These notes report only estimates from a machine-learned model of what the named methods would give, not calculations or measurements. Some random noise has been added.

Estimated HSE | a vacancy–O defect pair (V(O)–O(i)) in theta-Al2O3 | binding energy Eb (energy cost of separating the pair) for neutral pair from neutral constituents | 8.8 eV
Method: estimated r²SCAN; property: dopant segregation energy (best interface site relative to the semiconductor interior, negative if the interface is preferred); structure: sulfur on the Si sublattice located at the Si(111)/Sb boundary (remark: an idealized interface); value: -1.6 eV.
Q: What is the estimated r²SCAN work of separation for an overlayer of Ag(001) on α-cristobalite-structured SiO2(111) with an amount of sulfur equivalent to 0.33 ML at the buried interface (remark: not checked against measurements)? A: about 0.4 J/m².
For phosphorus occupying one Si site placed at the Er-on-SiGe(100) interface (remark: an idealized interface), estimated r²SCAN gives the bulk-to-interface transfer energy (dopant energy at the best interface site minus that in the semiconductor) as -2.64 eV.
For the pair binding energy (neutral defects, energy released on pairing) for the Co_Ge-F_Ge associate in zinc blende Si0.5Ge0.5 (F-43m, ordered alloy structure), the estimated HSE value is about 1.5 eV.
The estimated HSE value of the pairing energy (neutral defects, isolated defects minus complex) for the sodium-scandium pair (Na_i–Sc_i) in wurtzite AlN is 1.3 eV.
Note that the estimated r²SCAN relaxed adhesion energy (work per area to split the interface, minimized over which surface keeps the impurity) for the Ru(0001)/tetragonal zirconia-structured HfO2(001) interface after the addition of nitrogen at an areal density of 2.6 nm^-2 (remark: not checked against measurements) is 0.83 J/m².
Going by estimated HSE, the pairing energy (neutral defects, energy released on pairing) for Li in an interstitial position next to a F-for-Ge substitution in zinc-blende Si0.5Ge0.5 (alloy in an ordered configuration) should be 1.72 eV.
Note that the estimated HSE association energy (neutral defects, positive = bound) for a nearest-neighbor C_i–Cu_i pair in α-germanium is 1.28 eV.
With estimated r²SCAN, the work of adhesion (energy per area to part the interface into relaxed surfaces, leaving the impurity where the energy is lower) for Nb2O5(110) coated with Ir(111), with magnesium at 2.7 atoms per nm² at the boundary (remark: not checked against measurements) is 1.52 J/m².
Estimated pairing energy (energy cost of separating the pair) for neutral pair from neutral constituents for a nickel interstitial defect complexed with a nickel interstitial defect in cubic Y₂O₃ (estimated HSE): 1.4 eV.
Estimated HSE | the complex formed when one titanium atom in an interstitial position joins the S4V cluster in diamond cubic Si (Fd-3m) | attachment energy (one extra neutral interstitial joining a neutral cluster, positive if bound) | about 1.1 eV
The table lists the estimated r²SCAN+rVV10 relaxed separation energy per unit area for Mg(0001) on Mo2C(111) with hydrogen at a dose of 2.0e14 cm^-2 where the two meet (remark: this method has passed no lab check, and failed one on pairs that react) as 2.7 J/m².
Note on the CuZn(110)/TaSi2(11-21) boundary decorated with 11.3 atoms of chromium per square nanometre (remark: not checked against measurements): film-substrate work of separation (including relaxation, with the impurity remaining on the surface where it is more stable) with estimated r²SCAN is 3.24 J/m².
Method: estimated r²SCAN; property: segregation energy (negative when the best interface site is more stable than a site inside the semiconductor); structure: the Te_Si substitutional defect at an interface site in the SrGe/Si(110) stack (remark: an idealized interface); value: -3.02 eV.
What does estimated r²SCAN give for the dopant segregation energy (positive if the dopant prefers the semiconductor interior to every interface site) of a single manganese interstitial where TiAl3 meets Si(111) (remark: an idealized interface)? -2.5 eV.
Note that the estimated HSE binding energy E_b (neutral defects, isolated defects minus complex) for Bi on O's site next to interstitial Zr in monoclinic ZrO2 (P21/c) is 2.3 eV.
